Machine-learning estimates for real and hypothetical materials.

[ML-r2SCAN meta-GGA] ZrCo4As2 (P-6m2): intraband plasma frequency = 1.78 eV
[ML-r2SCAN meta-GGA] Rh₄Y₃Zn (P4/mmm, No. 123): intraband plasma frequency = 4.31 eV
[ML-r2SCAN meta-GGA] HgMnRh₂ (P2₁/m, No. 11): intraband plasma frequency = 3.17 eV
[ML-r2SCAN meta-GGA] Ta3WMo4 (Cmmm): intraband plasma frequency = 7.28 eV